These calculated values have been blurred a little, so none is exact.

The approximate r²SCAN result for the energy of the highest saddle point for an impurity jump of vacancy-assisted diffusion of substitutional scandium on zinc sites in zinc(II) oxide (No. 186, wurtzite, q=-1) is about 0.40 eV.
The E$_{seg}$ (relative to bulk In$_{0.5}$Al$_{0.5}$P) for Fe substituting for Al, Ga or In at the In$_{0.5}$Al$_{0.5}$P/In$_{0.5}$Ga$_{0.5}$P(001) interface (sheet concentration of 1.55×10¹⁴ atoms/cm²), according to approximate HSE06, is -0.05 eV.
The approximate PBE0 pair binding energy (positive if bound) for Ge$_{\mathrm{Zr}}$[2−] + Hf$_{\mathrm{Zr}}$[0] → (Ge$_{\mathrm{Zr}}$-Hf$_{\mathrm{Zr}}$)[2−] for Ge on Zr's site next to Hf on Zr's site in monoclinic ZrO2 (P21/c) is about 0.06 eV.
In this work, the impurity energy difference (In$_{0.5}$Al$_{0.5}$As bulk minus In$_{0.5}$Ga$_{0.5}$As bulk) for the copper interstitial at the interface between In$_{0.5}$Al$_{0.5}$As and the In$_{0.5}$Ga$_{0.5}$As(001) substrate (sheet concentration of 1.44×10¹⁴ atoms/cm²) at the approximate r²SCAN level is about 0.08 eV.
Note on WTeS/PtS$_{2}$ bilayer (remark: this method failed a lab check: barrier for holes): VBM of PtS$_{2}$ relative to WTeS with approximate r2SCAN+rVV10 with HSE06 band edges is -0.7 eV.
Within approximate r2SCAN+rVV10 with HSE06 band edges, the VBM of MgPSe$_{3}$ relative to PtSSe for PtSSe/MgPSe$_{3}$ bilayer (remark: this method failed a lab check: barrier for holes) comes to about -0.93 eV.
Entry for the complex formed by sulfur incorporated on the oxygen sublattice and germanium incorporated on the gallium sublattice (SO–GeGa) in β-gallium(III) oxide: approximate r²SCAN metastable triple donor level (2+/3+) above E$_{v}$ = 0.57 eV.
Question: For the NiAs/Ge(110) metal-semiconductor junction (remark: this method failed its lab check), what is the hole Schottky barrier in approximate r2SCAN with HSE06 band edges? Answer: -0.3 eV.
For the complex formed by boron incorporated on the silicon sublattice and aluminum incorporated on the silicon sublattice (BSi–AlSi) in hafnon (hafnium orthosilicate) (remark: the host may rearrange around Al_Si–B_Si(+1); Al_Si–B_Si can rearrange into a lower defect), the approximate HSE06 pair binding energy (positive if bound) for p-type limit, E$_{F}$ = E$_{v}$ is about 0.3 eV.
